Values estimated by a neural network (not simulated directly)

At the ML model of a learned potential level, amorphous germanium-silicon-arsenic-sulfur (5 at.% Ge, 5 at.% Si, 53 at.% As and 37 at.% S) shows a density ρ of 3.4 g/cc. At the ML-r²SCAN with HSE06 band edges level, the Ti4P3/Si(001) metal-semiconductor junction (remark: this method failed a lab check) shows a φ_Bn of 0.3 eV. At the ML-r²SCAN with HSE06's shift level, amorphous bismuth-arsenic (84 at.% Bi and 16 at.% As) (remark: a learned potential made the glass; this method failed a lab check) shows a predicted band gap energy by the Tauc method of 0.7 eV. At the ML-r²SCAN+rVV10 level, the TiSe2/single-layer ZrS3 junction shows an energy per unit area to separate the interface into unrelaxed slabs of 0.3 J/m2. According to ML-HSE06 + SOC, the junction between AlGaP (50% Al) and AlGaAs (56.25% Al) on a (001) GaAs0.875P0.125 substrate (remark: this method failed a lab check) has a CBO (Al0.5625Ga0.4375As − Al0.5Ga0.5P) of 0.4 eV. At the ML-r²SCAN+rVV10 level, monoclinic Sc6Te2Se (C2/m) shows a B_0 of 76 GPa. According to ML-DFT-r2SCAN, the Ti2Pd3/BeTe(110) metal-semiconductor junction has an interfacial energy γ of 0.5 J/m2. At the ML-DFT-r2SCAN level, orthorhombic TiAl2 (Cmcm) shows an average linear thermal expansion coefficient at 300 K of 10 ppm/°C. According to ML-HSE06 + SOC, the junction between InGaAs (12.5% In) and AlGaAs (18.75% Al) on a (001) In0.25Al0.75As substrate (remark: this method failed a lab check) has a VBO (In0.125Ga0.875As − Al0.1875Ga0.8125As) of 0.1 eV. At the ML-DFT-r2SCAN level, cubic CaMgCoH6 (F-43m) shows a B_0 of 68 GPa. At the ML-GW (G₀W₀@r²SCAN) level, MgHf(SO4)3 (R3c) shows a predicted bandgap energy of 8.8 eV. At the ML-r²SCAN+rVV10 with HSE06 band edges level, orthorhombic MgSiN2(010) on top of double perovskite Ca3WO6(001) shows a VBO (MgSiN2 − Ca3WO6) of 1.6 eV. According to an ML model of a dielectric-dependent hybrid + SOC, the junction between β-(Al0.75Ga0.25)2O3 and β-Ga2O3 on a (010) β-Ga2O3 substrate (remark: this method failed a lab check) has a CBO (β-Ga2O3 − β-Al1.5Ga0.5O3) of -1.4 eV. At the ML-r²SCAN+rVV10 with HSE06 band edges level, Ti replacing W in hexagonal WSeO (P6_3mc) (remark: further charges may be stable) shows an acceptor ionization energy (-/0) of 0.3 eV. According to ML-HSE06 + SOC, the junction between AlP and GaAsP (18.75% P) on a (001) InP substrate (remark: this method failed a lab check) has a CBO (GaAs0.8125P0.1875 − AlP) of 0.1 eV. At the ML-DFT-r2SCAN level, the (101) surface plane of orthorhombic Sc2Ge (Pnma) shows a surface energy γ of 1.3 J/m2. At the ML-r²SCAN+rVV10 level, the VTe2/single-layer PtS2 junction shows an energy per unit area to separate the interface into unrelaxed slabs of 0.3 J/m2. At the ML-DFT-r2SCAN level, cubic Be4TeS2I (P-43n) shows a rigidity modulus of 40 GPa. At the ML-r²SCAN+rVV10 level, cubic (BrO)(BiF6) (I2_13) shows a rigidity modulus of 13 GPa. At the ML-DFT-r2SCAN level, Hf2Co2Ir2SiAl (P-4m2) shows a predicted bandgap energy of 0.0 eV. At the ML-r²SCAN+rVV10 level, cubic ThN(111) on top of tetragonal AgInSe2(110), fit 2 (remark: this method failed a lab check) shows an ideal work of separation (W_sep) of 2.4 J/m2. According to ML-r²SCAN+rVV10, the β-YF3-structured YF3(111)/Mg(0001) interface (remark: this method failed a lab check) has a separation work of 0.5 J/m2. According to ML-r²SCAN+U, orthorhombic ZnMn11S16 (C222) has a predicted bandgap energy of 0.0 eV. According to ML-DFT-r2SCAN, the (103) surface of LaAg5Se4 (Immm) has an electron work function of 4.6 eV. At the ML-r²SCAN+rVV10 with HSE06 band edges level, cubic NaCl(100) on top of cubic CsPbF3(100) shows a VBO (NaCl − CsPbF3) of -2.2 eV. According to ML-optB86b-vdW, rhombohedral Zr2TeI2 (R3m) has an enthalpy of formation of -0.9 eV per atom. According to ML-DFT-r2SCAN, MnRh7Ge2 (I4/mmm) has a predicted bandgap energy of 0.0 eV. According to ML-r²SCAN with HSE06's shift, amorphous germanium-antimony-tellurium-sulfur (28 at.% Ge, 40 at.% Sb, 5 at.% Te and 27 at.% S) (remark: a learned potential made the glass; this method failed a lab check) has a predicted band gap energy by the Tauc method of 0.4 eV. According to ML-r²SCAN+rVV10, the (130) surface plane of orthorhombic MoOAu2 (Fddd) has a surface energy γ of 1.1 J/m2. According to ML-r²SCAN+rVV10, the (0001) surface plane of rhombohedral GeSe2 (R-3m) has an electron work function of 5.7 eV. According to ML-r²SCAN+rVV10, the PdTe2/single-layer BiOI junction has an energy per unit area to separate the interface into unrelaxed slabs of 0.2 J/m2. At the ML-r²SCAN+rVV10 level, Ag6FeIn3 (Fmm2) shows a predicted bandgap energy of 0.0 eV.